# Output of a DFT surrogate for real and hypothetical materials (not simulated directly)

ML-DFT (r2SCAN) run on LaNbO4 (space group Pbca) finished: c-axis hole effective mass = 4 m₀
ML-r2SCAN+rVV10 run on TeH5C8F3 (space group R3c, no. 161) finished: c-axis hole effective mass = 4 m₀
ML-DFT (r2SCAN) run on sodium calcium plutonium fluoride (Na2CaPuF8) (space group I-4m2, no. 119) finished: c-axis hole effective mass = 18 m₀
ML-DFT (r2SCAN) run on B(OH)2Cl (space group Pnma) finished: c-axis hole effective mass = 6 m₀
ML-r2SCAN+rVV10 run on NaSbS3 (space group R-3) finished: c-axis hole effective mass = 7 m₀
ML-DFT (r2SCAN) run on InGaBi8Mo2O21 (space group P21/c, no. 14) finished: c-axis hole effective mass = 4 m₀
ML-DFT (r2SCAN) run on KNa2ZrTiF11 (space group P-1, no. 2) finished: c-axis hole effective mass = 19 m₀
ML-DFT (r2SCAN) run on potassium chloride (KCl2) (space group I4/mmm, no. 139) finished: c-axis hole effective mass = 1.1 m₀
ML-r2SCAN+rVV10 run on Ca(SeH)I (space group P63mc, no. 186) finished: c-axis hole effective mass = 2.0 m₀
ML-r2SCAN+rVV10 run on SrCd2ZnTe4 (space group P21/c) finished: c-axis hole effective mass = 0.6 m₀
ML-r2SCAN+U run on zirconium scandium cobalt oxide (Zr8Sc7Co10O40) (space group C2/m, no. 12) finished: c-axis hole effective mass = 8 m₀
ML-DFT (r2SCAN) run on Co2Hf3Se3 (space group R-3) finished: c-axis hole effective mass = 1.5 m₀
ML-r2SCAN+rVV10 run on Cs18Rb12Se10O5 (space group Fdd2) finished: c-axis hole effective mass = 8 m₀
ML-DFT (r2SCAN) run on KRbPtF6 (space group C2/c) finished: c-axis hole effective mass = 17 m₀
ML-r2SCAN+rVV10 run on cadmium manganese telluride (Cd3Mn2Te5) (space group I-4m2, no. 119) finished: c-axis hole effective mass = 1.1 m₀
ML-r2SCAN+rVV10 run on P15H15Cl5Cu5N3S3 (space group Cm) finished: c-axis hole effective mass = 2.7 m₀